Approximate values from a learned model for known or invented materials.

According to ML-r²SCAN+rVV10 shifted to the HSE06 gap, C₆H₄I₂O (P2₁/c) has a refractive index at a wavelength of 589 nm of 2.04. According to ML-DFT-r2SCAN, Co₂HfIn (P4/mmm) has a first (lowest) plasmon energy of 14.8 eV. At the ML-r²SCAN shifted to the HSE06 gap level, Rb₆Ca₇Sn₂O₁₄ (P1) shows a zero-frequency electronic refractive index of 1.77. At the ML-r²SCAN shifted to the HSE06 gap level, SrCu2SiSe4 (I222) shows an optical anisotropy Δn (589 nm) of 0.210.